# Values estimated by a neural network for possibly hypothetical materials

ML-r²SCAN+rVV10 with HSE06 band edges run on SnF₃(100)/monoclinic BiVO₄(010) stack finished: valence-band offset (SnF₃ minus BiVO₄) = 0.1 eV
ML-r²SCAN+rVV10 with HSE06 band edges run on NbO₂(100)/Cu₂SiS₃(010) stack finished: valence-band offset (NbO₂ minus Cu₂SiS₃) = -0.1 eV
ML-r²SCAN+rVV10 with HSE06 band edges run on Ge₂Sb₂Te₅(0001)/CaCrO₄(110) stack finished: valence-band offset (Ge₂Sb₂Te₅ minus CaCrO₄) = 3.3 eV
ML-r²SCAN+rVV10 with HSE06 band edges run on PtS₂(0001)/Bi₂Ti₄O₁₁(201) stack finished: valence-band offset (PtS₂ minus Bi₂Ti₄O₁₁) = 1.5 eV
ML-r²SCAN+rVV10 with HSE06 band edges run on MgCl₂(0001)/SrTiO₃(110) stack finished: valence-band offset (MgCl₂ minus SrTiO₃) = -1.9 eV
ML-r²SCAN+rVV10 with HSE06 band edges run on hexagonal Si₃N₄(10-10)/AuBr(001) stack, fit 2 finished: valence-band offset (Si₃N₄ minus AuBr) = -0.9 eV
ML-r²SCAN+rVV10 with HSE06 band edges run on BP(110)/tetragonal ZrO₂(100) stack finished: valence-band offset (BP minus ZrO₂) = 3.4 eV
ML-r²SCAN+rVV10 with HSE06 band edges run on LuN(100)/Sr₂Ta₂O₇(010) stack, fit 2 finished: valence-band offset (LuN minus Sr₂Ta₂O₇) = 3.7 eV
ML-r²SCAN+rVV10 with HSE06 band edges run on SrMnO₃(100)/DyNiSb(100) stack (remark: 4f levels left out) finished: valence-band offset (SrMnO₃ minus DyNiSb) = -1.9 eV
ML-r²SCAN+rVV10 with HSE06 band edges run on MoO₃(100)/Ba₂ZrO₄(001) stack, fit 2 finished: valence-band offset (MoO₃ minus Ba₂ZrO₄) = -2.1 eV
ML-r²SCAN+rVV10 with HSE06 band edges run on Bi₂MgO₆(110)/Na₂Se(110) stack finished: valence-band offset (Bi₂MgO₆ minus Na₂Se) = -1.1 eV
ML-r²SCAN+rVV10 with HSE06 band edges run on KErS₂(10-14)/InSb(100) stack (remark: 4f levels left out) finished: valence-band offset (KErS₂ minus InSb) = -2.2 eV